Rough figures, taken from calculations and perturbed at random.

The entry for a pair made of hydrogen at an interstitial site and silicon substituting for boron in hexagonal boron nitride records the approximate HSE06 metastable (+1/+2) charge transition level below the CBM as 3.0 eV.
As for Ca on La's site next to N on O's site in rhombohedral LaAlO3 (R-3c) (remark: the host may rearrange around Ca_La–N_O(+1); the host may rearrange around Ca_La–N_O(0)), the metastable (0/+1) charge transition level above the VBM with approximate HSE06 comes out at about 2.31 eV.
The mean segregation energy ΔE_seg per point defect that approximate r2SCAN assigns to a Σ11(113) GB in Co with interstitial B at site 1 is about -1.8 eV.
The approximate PBE0 value of the binding energy E_b (Al_Si[0] + B_Si[0] ⇌ (Al_Si-B_Si)[0], positive if bound) for a pair made of boron substituting for silicon and aluminum substituting for silicon in low quartz (silicon dioxide) (remark: the host may rearrange around Al_Si–B_Si(0)) is 1.25 eV.
System: Mo0.75W0.25Te2 on MoSTe (remark: this method failed a lab check: barrier for holes); functional: approximate r2SCAN+rVV10 with HSE06 band edges; ΔE_v (bottom layer relative to the top layer): about 0.41 eV.
This section concerns S_Ge or S_Si at the Ge/Si(110) interface (1.59×10¹⁴ per cm²), whose ΔE_seg (bulk Si → interface) in approximate r2SCAN is about -0.25 eV.
With approximate r2SCAN, the E(interstitial in Ge interior) − E(main interface site) for Li in an interfacial interstitial site of the GaAs/Ge(110) heterostructure (1.46×10¹⁴ per cm²) is about 0.0 eV.
